Calculated results with some random noise added

ZB GaAs, missing Ga atom beside substitutional B on the Ga sublattice
functional: approximate HSE06
remark: B_Ga–v_Ga can rearrange into a lower defect
transition level above valence band (-2/-3): 0.49 eV

baddeleyite-type HfO2, complex of an Y atom occupying a Hf site and a vacant O site
functional: approximate HSE06
remark: at or just beyond a band edge in HSE06
-2/-3 level, VBM-referenced: 6.04 eV

sinoite (Si2N2O), vacancy on the O sublattice and Al occupying one Si site on neighbouring sites
functional: approximate HSE06
remark: at or just beyond a band edge in HSE06
ε(-1/-2) referenced to the valence band edge: 6.86 eV

cubic Y2O3 (Ia-3), H at an interstitial site with one N atom in place of a host O atom as its nearest neighbour
functional: approximate HSE06
ε(+4/+3) referenced to the valence band edge: 1.35 eV